Machine-learning estimates for real and hypothetical materials.

When hexagonal BaCu4Al6 in #187 is calculated with ML-DFT-r2SCAN, the average speed of sound is 3.72 km s⁻¹. When tetragonal Zr2Ni3PdSi4 in #115 is calculated with ML-DFT-r2SCAN, the average speed of sound is 3.77 km s⁻¹. When Ta2Co2AlSb in I-42d is calculated with ML-DFT-r2SCAN, the average speed of sound is 3.47 km s⁻¹. We ran ML-DFT-r2SCAN on tetragonal Sc3Ni2Ru in #123 and found that its average speed of sound is 3.37 km s⁻¹.